These calculated values have been blurred a little, so none is exact

Task: estimate the approximate HSE06 hybrid DFT result for a pair made of a Ca-for-Ga substitution and a N-for-O substitution in monoclinic gallium oxide.
Answer: Eb (Ca(Ga)′ + N(O)× -> (Ca(Ga)–N(O))′, energy cost of separating the pair) -0.8 eV

Q: What does approximate HSE06 hybrid DFT give for a pair made of a Be-for-Si substitution and a Be-for-Si substitution in 4H-silicon carbide (remark: Be_Si–Be_Si can rearrange into a lower defect)?
A: The Eb (Be(Si)′ + Be(Si)× -> (Be(Si)–Be(Si))′, energy cost of separating the pair) is 0.67 eV.

Q: What does approximate HSE06 hybrid DFT give for a pair made of a Ga-for-Zr substitution and a Mg-for-Zr substitution in monoclinic zirconia (#14) (remark: the host may rearrange around Ga_Zr–Mg_Zr(-1))?
A: The Ec − ε(-/3-) is 3.48 eV.

Q: What does approximate r2SCAN meta-GGA give for C migration by the vacancy mechanism in HfO2 (P21/c) (monoclinic, on O's site, paired with a vacancy of O, charge 0)?
A: The migration barrier Em in the [0 1 0] direction is 2.08 eV.

Task: estimate the approximate HSE06 hybrid DFT result for a pair made of a B-for-Si substitution and Si on the N site in beta-silicon nitride (#176) (remark: B_Si–Si_N(0) can rearrange into a lower defect; B_Si–Si_N can rearrange into a lower defect).
Answer: Eb (B(Si)′ + Si(N)• -> (B(Si)–Si(N))×, energy cost of separating the pair) 1.48 eV

Task: estimate the approximate r2SCAN meta-GGA result for Mn migration by the vacancy mechanism in NiSi (Pnma) (orthorhombic, on Ni's site, paired with a vacancy of Ni).
Answer: E_mig for 3D diffusion 2.51 eV

Task: estimate the approximate HSE06 hybrid DFT result for a pair made of a N-for-O substitution and an Al-site vacancy in sapphire (alumina) (remark: N_O–v_Al(-4) may not be converged; N_O–v_Al can rearrange into a lower defect; v_Al can rearrange into a lower defect).
Answer: Eb (N(O)′ + V(Al)′′′ -> (N(O)–V(Al))′′′′, energy cost of separating the pair) -0.81 eV

Q: What does approximate HSE06 hybrid DFT give for a pair made of a substitutional O atom and a substitutional P atom in diamond (carbon)?
A: The Eb (O(C)′ + P(C)× -> (O(C)–P(C))′, energy cost of separating the pair) is 5.52 eV.